Machine-learning estimates, not calculations

## Im-3m W(111) on Fd-3m Ge(111)
ML-predicted r2SCAN+rVV10 results
remark: this method failed a lab check: work of separation
interface separation energy: 3.52 J/m²

## body-centered cubic Li(110)/cubic Mo3Ge(110)
ML-predicted r2SCAN+rVV10 results
interface separation energy: 2.51 J/m²